At the ML-r²SCAN with HSE06 band edges level, a Nb_Si center in CdAg₄Si₂S₇ (Cc, No. 9) (remark: further charges may be stable) shows a transition level above valence band (+1/0) of 1.2 eV.
At the ML-r2SCAN level, the (010) surface plane of RuHfCd₂O₆ (Pmm2, No. 25) shows an ionization energy of 5.0 eV.
At the ML-r²SCAN+rVV10 level, Al₂CoSe₄ (P4̄2c, No. 112) shows a mean lattice thermal conductivity with one isotope of each element at 300 K by the Boltzmann equation in r2SCAN of 11 W/(m K).
At the ML-HSE06+SOC level, In0.3125Ga0.6875As0.9375P0.0625/Al0.4375Ga0.5625As on InP(110) (remark: this method failed a lab check) shows an electron barrier from the first layer into the second of 0.5 eV.